# Neural-network predictions for known or invented materials (not simulated directly)

[ML-r2SCAN on a learned potential's paths] Y₄CAsSe₂ (P2/m), vacancy-mediated arsenic self-diffusion, path: the easiest: migration energy ΔEm = 2.71 eV
[ML-r2SCAN on a learned potential's paths] K₃LuSb₂O₆ (P3̄m1), Kᵢ migration, ion charge: 2, path: the easiest: migration energy ΔEm = 0.31 eV
[ML-r2SCAN on a learned potential's paths] CuGaO (P2₁/m), vacancy-mediated oxygen self-diffusion, path: the easiest: migration energy ΔEm = 1.26 eV
[ML-r2SCAN on a learned potential's paths] VNb₇O₉ (P4/mmm), vacancy-mediated oxygen self-diffusion, path: the easiest: migration energy ΔEm = 2.21 eV
[ML-r2SCAN on a learned potential's paths] Rb₂Ga₄O₇ (P3̄1m), Gaᵢ migration, ion charge: 2, path: the easiest: migration energy ΔEm = 0.91 eV
[ML-HSE06 on a learned potential's paths] LuNbS₂N₄ (P6₃/mmc), vacancy-mediated lutetium self-diffusion, ion charge: 2, path: the easiest: migration energy ΔEm = 2.24 eV
[ML-r2SCAN+rVV10 on a learned potential's paths] TlSn₅Cl₁₁ (C2/m), vacancy-mediated chlorine self-diffusion, ion charge: -1, path: the easiest: migration energy ΔEm = 0.41 eV
[ML-r2SCAN on a learned potential's paths] Li₄P₂O₇ (P2₁/c), vacancy-mediated oxygen self-diffusion, ion charge: -2, path: the easiest: migration energy ΔEm = 0.80 eV
[ML-r2SCAN on a learned potential's paths] CaBr·H₂O (Cmcm), vacancy-mediated hydrogen self-diffusion, ion charge: 1, path: the easiest: migration energy ΔEm = 0.38 eV
[ML-r2SCAN on a learned potential's paths] GaAlSiO4 (Pna21), O migration by the interstitial mechanism, charge: -2, path: the easiest: migration energy ΔEm = 0.96 eV
[ML-r2SCAN on a learned potential's paths] Ba₂HfZrN₄ (P4mm), Hfᵢ migration, ion charge: 2, path: the easiest: migration energy ΔEm = 1.46 eV
[ML-HSE06 on a learned potential's paths] MnNpO₄(OH)₂ (P1̄), vacancy-mediated neptunium self-diffusion, ion charge: 3, path: the easiest: migration energy ΔEm = 2.49 eV
[ML-HSE06 on a learned potential's paths] Li₂Ge₃ (C2/m), Liᵢ migration, ion charge: 2, path: the easiest: migration energy ΔEm = 0.19 eV
[ML-HSE06 on a learned potential's paths] Ag₂GeS₃ (P2₁/c), vacancy-mediated silver self-diffusion, ion charge: 1, path: the easiest: migration energy ΔEm = 0.25 eV
[ML-r2SCAN on a learned potential's paths] Rh₇Bi₄Te₄ (C2/m), vacancy-mediated tellurium self-diffusion, path: the easiest: migration energy ΔEm = 2.10 eV
[ML-HSE06 on a learned potential's paths] OsSbSe (Pbca), Sb migration by the interstitial mechanism, charge: 1, path: the easiest: migration energy ΔEm = 1.05 eV
[ML-HSE06 on a learned potential's paths] SrCuScTe₂Se (Cmcm), vacancy-mediated copper self-diffusion, ion charge: 1, path: the easiest: migration energy ΔEm = 0.91 eV
[ML-r2SCAN+rVV10 on a learned potential's paths] Ca₂Y₂TeSe₃ (R3̄m), Caᵢ migration, path: the easiest: migration energy ΔEm = 0.89 eV
[ML-r2SCAN on a learned potential's paths] YCo₂Si₂ (I4/mmm), vacancy-mediated silicon self-diffusion, path: the easiest: migration energy ΔEm = 2.33 eV
[ML-r2SCAN on a learned potential's paths] Sr₃Cu₃Si (C2/m), vacancy-mediated copper self-diffusion, path: the easiest: migration energy ΔEm = 0.91 eV
[ML-r2SCAN on a learned potential's paths] AlW (Fd3̄m), vacancy-mediated aluminum self-diffusion, path: the easiest: migration energy ΔEm = 0.50 eV
[ML-r2SCAN on a learned potential's paths] ordered BaTe₀.₂₅S₀.₇₅ (P4̄3m), Sᵢ migration, path: the easiest: migration energy ΔEm = 0.59 eV
[ML-r2SCAN on a learned potential's paths] LiSn₂AlSe₄ (I4̄2m), Liᵢ migration, ion charge: 1, path: the easiest: migration energy ΔEm = 0.25 eV
[ML-r2SCAN+U on a learned potential's paths] Gd5Te2O12 (C2), Gd migration by the vacancy mechanism, charge: 3, path: the easiest: migration energy ΔEm = 2.78 eV